Surrogate-model predictions

Within surrogate r²SCAN+rVV10, a P6₃/mmc Ti₂GaC(0001)/I4̄2d CuAlTe₂(103) junction (remark: this method failed a lab check: work of separation) is found to have a work of separation of 2.8 J/m².